Q: What does ML-DFT-r2SCAN give for NaLaZrTiS6 [C2/m]?
A: The G is 21 GPa.

Q: What does ML-DFT-r2SCAN give for Mn4Al6SbRu5 [Cmc2_1]?
A: The bulk modulus B is 157 GPa.

Q: What does ML-DFT-r2SCAN give for Y4Zr3TaAl4B24 [Pm]?
A: The electron-phonon resistivity at 300 K is 16 micro-ohm cm.

Task: estimate the ML-r²SCAN+rVV10 result for BaSrTb2HgS6 (103) [P-4] (from the bulk band edges) (remark: 4f levels left out).
Answer: ionisation energy 5.3 eV

Task: estimate the ML-DFT-HSE06 result for MgMnP2O7 (001) [P2_1/c] (from the bulk band edges).
Answer: ionisation energy 7.8 eV

Q: What does ML-DFT-HSE06 give for Zr replacing La in La2Pd2O5 [P4_2/m] (remark: further charges may be stable)?
A: The transition level ε(+/0) measured from the VBM is 2.3 eV.

Q: What does ML-DFT-PBEsol give for the (010) surface of Sr2TcGe2 [Pnma]?
A: The WF is 3.0 eV.

Q: What does ML-r²SCAN with HSE06 band edges give for Mn replacing O in zinc monoxide (ZnO) [P6_3mc] (remark: further charges may be stable)?
A: The transition level ε(0/-) measured from the VBM is 2.7 eV.

Q: What does ML-r²SCAN with hybrid band edges give for amorphous Er0.6B0.4O1.5 on 4H-SiC (remark: a learned potential made the glass; this method failed a lab check; 4f levels left out)?
A: The ΔE_c (insulator relative to the semiconductor) is 1.1 eV.

Q: What does ML-DFT-r2SCAN give for Sc5SiBi3WO17 [Ia-3d]?
A: The conduction-band effective mass is 1.8 m0.

Q: What does ML-DFT-r2SCAN give for Y3InCl2 [P6_3/mmc]?
A: The formation energy from the elements is -1.4 eV per atom.

Q: What does ML-r²SCAN+rVV10 give for Zn(0001)/MoSi-terminated Mo5Si3(110) (W5Si3 type) (remark: this method failed a lab check)?
A: The work of separation W_sep is 2.7 J/m2.